Cu2Zn2Li4SrGe3Se12 (Pm), Sr vacancy
functional: ML-r2SCAN with HSE06 band edges
remark: further charges may be stable
transition level above valence band (0/-1): 0.31 eV

LaIn0.75Sc0.25O3/Pb0.5Sr0.5ZrO3 interface, pseudomorphic on SrTiO3(001)
functional: an ML model of a dielectric-dependent hybrid with spin–orbit coupling
remark: this method failed a lab check
electron barrier from the first layer into the second: -0.91 eV

LaAgTlF6 (Cmmm)
functional: ML-DFT-HSE06
predicted band gap: 1.82 eV

Ag(001) on SiO2(101) (α-cristobalite structure)
functional: ML-r2SCAN+rVV10 with HSE06 band edges
electron barrier: 3.43 eV

Sn2NiTe3 (P-3m1)
functional: ML-r2SCAN+rVV10
predicted band gap: 0.00 eV

ZnMgLi5As3 (R3m)
functional: ML-DFT-HSE06
electronic permittivity: 7.80

TaC/InAs(100) stack
functional: ML-DFT-r2SCAN
interface energy: 1.33 J/m²

FeCr4Hf9 (P6_3/mmc), neutral Fe vacancy, under iron-rich conditions
functional: ML-DFT-r2SCAN
defect formation energy: 1.59 eV

TlSbTe2(0001)/Bi2O2Se(112) interface, coincidence cell 2
functional: ML-r2SCAN+rVV10 with HSE06 band edges
valence offset (film less substrate): 1.37 eV

AlSc2O3F3 (F-43m)
functional: ML-DFT-HSE06
predicted band gap: 6.19 eV

CuCdAlTe3 (Cm)
functional: ML-r2SCAN and r2SCAN+rVV10
electronic permittivity: 8.4

AlMg2CuO4 (Pmn2_1), Pt incorporated on the Cu sublattice
functional: an ML model of the study of a defect (r2SCAN, against HSE06's band edges)
remark: further charges may be stable
defect's formation energy in mid-gap, under the growth that favours it: 2.67 eV

Sc2TaFe2 (Cmmm), (100) surface
functional: ML-RPBE
adsorption energy of CO by RPBE: -2.55 eV

Cr6P2OSb (Fm-3m)
functional: ML-DFT-r2SCAN
bulk modulus: 100 GPa

GaZn4Ti3CN9 (C2/m)
functional: ML-r2SCAN+rVV10
hole mass: 0.93 m_e

Rh10Sn21Ga14Ca15 (P4/mmm)
functional: ML-r2SCAN+rVV10
bulk modulus: 71 GPa